Predictions of a model fitted to DFT (not calculations).

We ran ML-r2SCAN+U on FeZr2SnO6 (space group P1) and found that its predicted V(dE_g/dV) is 2.66 eV.
We ran ML-DFT (r2SCAN) on HfFePtPd (space group F-43m) and found that its Curie–Weiss temperature is 654 K.